Compound; Symmetry; Case; Theory; Remark; Result
ML α-In2Se3 (octahedral In down)/Zn (0001); -; -; ML-r²SCAN+rVV10 with HSE06 band edges; this method failed a lab check; ΦBn -0.52 eV
Co in contact with a-HfO2, interfacial oxygen 2 nm⁻²; -; -; ML-DFT-r2SCAN; a learned potential made the glass; work per unit area to separate the interface without relaxation 2.36 J/m²
trigonal Zr3C; P3m1; -; ML-DFT-r2SCAN; -; shear modulus G 48.9 GPa
monoclinic Bi3MnS6; P21/m; v_Mn; ML-DFT-HSE06; further charges may be stable; (1+/0) level relative to the valence band maximum 0.52 eV